crystal, space group, system, functional, remark, result
C12H12BiCl3N2, P-1, -, ML-r²SCAN+rVV10, -, heat of formation -0.19 eV/atom
Al2Ge2O7, C2/c, Sb on Ge's site, ML-r²SCAN with HSE06 band edges, further charges may be stable, ε(0/1-) − E_v 3.88 eV
BiPtO4, P2, -, ML-r²SCAN+rVV10, -, predicted band-gap energy 0.00 eV
CsBiF14, "P1, No. 1", -, ML-r²SCAN+rVV10, -, hole mass 30.5 mₑ
ReAlSb, "Cmcm, No. 63", (001)-oriented surface, ML-r²SCAN, -, γ_surf 0.72 J/m²
"melt-quenched amorphous W–Co–B (53 at.% W, 25 at.% Co and 22 at.% B)", -, -, ML-r²SCAN, a learned potential made the glass; the modulus is about 15% above a fully relaxed glass's, E 242 GPa
Zr4BS3, C2/m, "neutral S vacancy, S-rich", ML-r²SCAN, -, formation energy E_f 4.18 eV
arsenious sulfide, "P-1, No. 2", -, ML-HSE, -, ion-clamped dielectric constant 5.72